{"compound": "Rb8PtAu2I3Br3Cl2", "space_group": "Amm2, No. 38", "method": "ML-r2SCAN+rVV10", "electron effective mass m* [m0]": 1.00}
{"compound": "(110) Ba2SrF6 surface", "space_group": "Immm, No. 71", "system": "from the bulk band edges", "method": "ML-r²SCAN", "IP [eV]": 7.49}
{"compound": "Ca2N/1L-ZrSe2", "method": "ML-r2SCAN+rVV10", "ideal work of separation (unrelaxed) [J m-2]": 1.97}
{"compound": "(01-1) Cu2ZnCSeS3 surface", "space_group": "P1, No. 1", "method": "ML-r²SCAN", "surface energy σ [J m-2]": 0.32}
{"compound": "UTl4WSe6O4", "space_group": "P42/mnm, No. 136", "method": "ML-r²SCAN", "compression modulus [GPa]": 21.7}
{"compound": "Rb2KTlI4", "space_group": "P2/m, No. 10", "method": "ML-HSE06", "estimated VBM–CBM gap [eV]": 4.23}
{"compound": "ZnCN2", "space_group": "Pna21, No. 33", "system": "nitrogen monovacancy (V_N)", "method": "ML-DD-RSH-CAM", "remark": "further charges may be stable", "(1+/0) charge transition level above the VBM [eV]": 4.20}
{"compound": "amorphous SiO2/HfO2 with an oxide layer of 75% Ta and 25% V", "method": "ML-r²SCAN", "remark": "a learned potential made the glass; this method failed a lab check; the HfO2 is largely crystalline", "threshold voltage shift [V]": -0.285}